Approximate values from a learned model for possibly hypothetical materials (not simulated directly)

Task: estimate the ML-r²SCAN+U result for orthorhombic CrTi₅Sn₂O₁₆ (space group Pmmm, orthorhombic).
Answer: shear modulus G 115 GPa

Task: estimate the ML-DFT-HSE06 result for triclinic CaYVSnO₆ (space group P-1, triclinic).
Answer: shear modulus G 84 GPa